Neural-network predictions for possibly hypothetical materials (not simulated directly).

Within ML-r2SCAN, the Al2 S4 Sr1(010) surface (Fddd) is found to have an energy of filled surface states above the top of the valence band of 1.0 eV.
Within ML-r2SCAN, the Cd1 O3 V1(010) surface (Cmcm) is found to have an energy of filled surface states above the top of the valence band of 0.40 eV.